Estimates for ideal, clean interfaces

crystal & method & work per unit area to separate the interface into two free surfaces [J m-2] \\
\hline
P63/mmc Os(0001) on P4/mmm FePd(101) & estimated r2SCAN+rVV10 & 4.92 \\